Estimates, from a fitted model

Inset: K2Sr(CO3)2; ML-estimated refractive index = 1.6. Inset: Mg<sub>2</sub>Ga<sub>0.9</sub>AgAu<sub>0.1</sub>Se<sub>4</sub>; ML-estimated energy gap = 2.59 electron-volts.